All values below are estimates from a machine-learned model of what the named method would give, not calculations or measurements. Some random noise has been added.

With estimated HSE06, the binding energy (separated minus paired, all defects neutral) for the nearest-neighbour configuration of a single B interstitial and Ti occupying one B site in cubic BN is 0.6 eV.
Entry for substitutional S on the Ge site at the boundary between Ge(111) and a film of C49-TiSi2 (remark: an idealized interface): estimated r2SCAN energy of segregation (dopant at the optimal interface site minus dopant in the semiconductor) = -4.0 eV.
For reference, the estimated r2SCAN work of adhesion (energy per area to part the interface into relaxed surfaces, leaving the impurity where the energy is lower) for Os(0001)/B-ended aluminium diboride-type TiB2(0001) with 5.4e14 F atoms per square centimetre between film and substrate (remark: not checked against measurements) is 0.31 J/m2.
Estimated defect-pair binding energy (all species neutral, positive for attraction) for a pair of adjacent defects in Ge comprising W substituting for Ge and the O_i defect (estimated HSE06): about 1.5 eV.
Entry for the Ta_Ti substitutional defect and substitutional La on the Ti site side by side in SrTiO3: estimated HSE06 pair binding energy (neutral charge states, negative if unbound) = about 2.9 eV.
System: zinc-blende AlAs with an interstitial Na atom sitting right next to a single Cl interstitial; functional: estimated HSE06; neutral complex binding energy: 1.5 eV.
We report the estimated HSE06 neutral binding energy (referenced to the two isolated neutral defects, positive if pairing is favoured) for the Si_Se substitutional defect and one Re atom in place of a host W atom on neighbouring sites in monolayer WSe2 as 1.5 eV.
The estimated r2SCAN segregation energy (best interface site versus semiconductor bulk, negative values favour pile-up) for the Mg_Ge substitutional defect at the buried interface of Bi-covered Ge(001) (remark: an idealized interface) is -1.31 eV.
For the minimum segregation energy (interface minus semiconductor interior, at the most favourable site) of the Ga-on-Si substitution at an interface site in the amorphous CaO/Si(001) stack (remark: an idealized interface; a learned potential made the glass), estimated r2SCAN yields 0.1 eV.
In estimated r2SCAN, the segregation energy (energy change on moving the dopant from inside the semiconductor to its most stable interface site) associated with a single Te atom replacing Si at the boundary between Si(111) and a film of Al (remark: an idealized interface) is -1.7 eV.
For Sc2Pt on Si(001) with the Ta interstitial at the interface (remark: an idealized interface), estimated r2SCAN gives the segregation energy (final minus initial energy as the dopant leaves the semiconductor interior for the best interface site) as -2.1 eV.
With estimated HSE06, the interstitial detachment energy (cost of moving the added interstitial far from the cluster, all species neutral) for germanium containing an extra Zr atom between lattice sites attached to the SnV cluster is 2.9 eV.
[estimated r2SCAN+rVV10] The relaxed separation work for Ta(110) on HfO2(110) (polar orthorhombic hafnia structure) with O at 0.44 monolayer coverage trapped beneath the film (remark: this method failed a lab check: a work of adhesion's change between two substrates) is 1.57 J/m².
In the estimated r2SCAN description of the O interstitial at the amorphous Ho0.7Si0.3O1.41N0.16/Ge(001) interface (remark: an idealized interface; a learned potential made the glass), the segregation energy (dopant energy at the best interface site minus that inside the semiconductor) is -0.9 eV.
For reference, the estimated HSE06 defect-defect binding energy for the 1NN complex of an interstitial Ti atom with B substituting for Ga in In0.5Ga0.5As, with In and Ga in alternate (001) planes (the real alloy is mostly random) (remark: all defects neutral) is 0.5 eV.
